Values estimated by a neural network (not calculations):

We ran ML-r2SCAN+rVV10 on Al₇S₁₀ [R32, rhombohedral] and found that its predicted dE_g/d ln V is -1.32 eV.
We ran ML-r2SCAN+rVV10 on La₅InAs₂S₁₄ [I-4, tetragonal] and found that its predicted dE_g/d ln V is 0.37 eV.